According to ML-r2SCAN+rVV10 with HSE06 band edges, Zr₂N₂S(0001) covered by β-W(100) (remark: this method failed a lab check) has a φ_Bn of -0.09 eV.

At the ML-r2SCAN+rVV10 level, the (105) surface plane of Ni₄Pd (I4/mmm, tetragonal) shows an E_vac − E_F of 4.85 eV.

According to ML-r2SCAN+rVV10 with HSE06 band edges, the cubic ZrO₂(110)/rhombohedral InSe(0001) interface, lattice match 2 has an E_v(ZrO₂) - E_v(InSe) of -0.75 eV.

According to ML-r²SCAN, the (101) surface plane of La₂Ni₃Si₅ (Ibam, orthorhombic) has an E_vac − E_F of 3.78 eV.

According to ML-r2SCAN+rVV10, KGa3Br8 (C2/m) has a ΔH_f of -1.06 eV atom⁻¹.

According to ML-r2SCANh, Ba₄SnP₄ (P4₂/nmc, tetragonal) has an estimated band-gap energy of 1.23 eV.

According to ML-r²SCAN, SrSc₂F₈ (C2/m, monoclinic) has a modulus of rigidity of 43.9 GPa.

According to ML-r2SCAN+rVV10, single-layer phosphorene on a TiN(110) electrode has an unrelaxed work of adhesion of 2.02 J/m^2.

According to ML-HSE06 + SOC, the GaSb–In₀.₆₈₇₅Al₀.₃₁₂₅As heterointerface grown on InP(001) (remark: this method failed a lab check) has an E_c(In₀.₆₈₇₅Al₀.₃₁₂₅As) - E_c(GaSb) of -0.62 eV.

At the ML model of the study of adsorption in HSE06 (starting from r2SCAN's structures) level, the (001) surface plane of FrTa₃O₈ (Pnma, orthorhombic) shows an OH adsorption energy (HSE06) of 2.48 eV.

At the ML-r2SCAN+rVV10 level, Ag₀.₁₂Ge₀.₀₉Te₀.₇₉ glass (remark: a learned potential made the glass) shows a mass density of 6.11 g/cm3.

According to ML-r2SCAN with HSE06 band edges, Zn on As's site in FeAs2 (Pnnm) (in the growth that favours it most) (remark: further charges may be stable) has a formation energy with the Fermi level at midgap of 1.69 eV.

According to ML-r2SCAN+rVV10 with HSE06 band edges, I41md TaP(103) on F-43m GaP(110) (remark: this method failed a lab check) has a φ_Bn of 1.14 eV.

At the ML-r²SCAN level, ZrAg/GaSb(001) shows an energy per unit interface area of -0.37 J/m^2.

According to ML-r²SCAN, La3Ga on amorphous Al2O3 (remark: a learned potential made the glass; this method failed a lab check) has a WF_eff of 3.37 eV.

At the ML-HSE06 level, Ni2SrMoSe4Br4 (P-6m2) shows an estimated band-gap energy of 0.99 eV.

At the ML-r2SCAN+U+rVV10 level, the (010) surface of Co3FeO8 (Cc) shows an ionization energy of 7.02 eV.

At the ML-HSE06 + SOC level, the InP–Al₀.₅Ga₀.₅As₀.₇₅Sb₀.₂₅ heterointerface grown on InP(001) (remark: this method failed a lab check) shows an E_v(InP) - E_v(Al₀.₅Ga₀.₅As₀.₇₅Sb₀.₂₅) of -0.52 eV.

At the ML-r2SCAN+rVV10 level, single-layer h-BN on a MoSi₂(110) electrode shows an unrelaxed work of adhesion of 0.36 J/m^2.

At the ML-r²SCAN level, Er₂OSe₂ (P2₁/c, monoclinic) (remark: without LO-TO splitting) shows a highest Γ-point phonon frequency of 504 1/cm.

At the ML-r²SCAN level, Mg₂TaO₄ (P3m1, trigonal) shows a modulus of rigidity of 74 GPa.

According to ML-r²SCAN, Cu₃Ag₂In (Cmmm, orthorhombic) has an estimated band-gap energy of 0.00 eV.

At the ML-r2SCAN+rVV10 level, Pm-3m LaSn3(110) on Pnma CaZrO3(010) (remark: this method failed a lab check) shows a W_sep of 1.12 J/m^2.

At the ML-r2SCAN with HSE06 band edges level, a Ge-for-Ga substitution in GaRhO₃ (P6₃/mmc, hexagonal) (optimal growth conditions for forming the defect) (remark: further charges may be stable) shows a formation energy with the Fermi level at midgap of 0.74 eV.